Estimated by a model fitted to DFT

trirutile MgSb2O6(001)/cubic CaO(100) stack; ML-predicted r2SCAN+rVV10; work of separation 1.79 J m⁻²
cubic Laves phase ScNi2(100)/cubic Y2Ti2O7(100) stack; ML-predicted r2SCAN+rVV10 (remark: this method failed a lab check: work of separation); work of separation 2.7 J m⁻²
tetragonal FeNi(100)/orthorhombic CaTi2O4(021) stack; ML-predicted r2SCAN+rVV10; work of separation 3.22 J m⁻²
hexagonal C(0001)/tetragonal Cr5B3(101) stack; ML-predicted r2SCAN+rVV10; work of separation 0.69 J m⁻²
hexagonal Nd(0001)/α-Co2Si(001) stack; ML-predicted r2SCAN+rVV10; work of separation 3.48 J m⁻²
Pd(111) on CaWO4(112) (scheelite structure); ML-predicted r2SCAN+rVV10 (remark: this method failed a lab check: a work of adhesion's change between two substrates); work of separation 0.8 J m⁻²
face-centered cubic Au(111)/tetragonal Nb3Si2(100) stack; ML-predicted r2SCAN+rVV10; work of separation 3.24 J m⁻²
Fddd TiGe2(111) on P63mc CdS(11-20); ML-predicted r2SCAN+rVV10 (remark: this method failed a lab check: work of separation); work of separation 0.5 J m⁻²
I4/mcm Mo5Si3(100) on P6/mmm NbAu2(10-10); ML-predicted r2SCAN+rVV10; work of separation 4.45 J m⁻²
TiN(001) on a TiAl-terminated Ti3AlC(111) (antiperovskite structure) substrate; ML-predicted r2SCAN+rVV10 (remark: this method has passed no lab check, and failed one on pairs that react); work of separation 2.69 J m⁻²
orthorhombic Cr3C2(001)/C49 HfGe2(010) stack; ML-predicted r2SCAN+rVV10; work of separation 4.03 J m⁻²
Cu(001) on a Si-terminated Ti3SiC2(0001) (312 MAX structure) substrate; ML-predicted r2SCAN+rVV10 (remark: this method has passed no lab check, and failed one on pairs that react); work of separation 3.35 J m⁻²